Estimated by a model fitted to DFT

SnSe(100) [Pnma] deposited on KN3(100) [I4/mcm] / ML-r2SCAN+rVV10 / work per unit area to separate the interface into two free surfaces 0.25 J m⁻²
Sn-terminated SrSnO3(010)–Ru(0001) interface / ML-r2SCAN+rVV10 (remark: this method failed a lab check: a work of adhesion's change between two substrates) / reversible work per unit area to separate the interface into two free surfaces 2.29 J m⁻²
Sn2S3(001) [Pnma] deposited on In6S7(100) [P21/m] / ML-r2SCAN+rVV10 / work per unit area to separate the interface into two free surfaces 0.47 J m⁻²
Cu(100) [Fm-3m] deposited on KSmS2(0001) [R-3m] / ML-r2SCAN+rVV10 (remark: this method failed a lab check: work of separation) / work per unit area to separate the interface into two free surfaces 0.3 J m⁻²
CdS(11-20) [P63mc] deposited on AlF3(01-12) [R-3c] / ML-r2SCAN+rVV10 / work per unit area to separate the interface into two free surfaces 0.87 J m⁻²
Nb4N5(100) [I4/m] deposited on VB2(10-11) [P6/mmm] / ML-r2SCAN+rVV10 / work per unit area to separate the interface into two free surfaces 2.28 J m⁻²
Ta2C(01−12)–Hf(0001) interface / ML-r2SCAN+rVV10 (remark: this method has passed no lab check, and failed one on pairs that react) / reversible work per unit area to separate the interface into two free surfaces 4.01 J m⁻²
TiSi2(010) [Cmcm] deposited on MnSb(10-10) [P63/mmc] / ML-r2SCAN+rVV10 / work per unit area to separate the interface into two free surfaces 2.09 J m⁻²